# Output of a DFT surrogate for possibly hypothetical materials (not first-principles results)

Formula & Space group & Method & Static dielectric constant \\
\hline
Be$_8$SiC$_7$N$_{16}$ & P6$_3$ & ML-r2SCAN meta-GGA & 7.1 \\
CsPbBSe3 & P63/mmc & ML-r²SCAN and r²SCAN+rVV10 & 18.1 \\